{"formula": "amorphous As23Se72Te5", "xc": "ML-r2SCAN+D3", "remark": "a learned potential made the glass", "form. energy [eV per atom]": 0.04}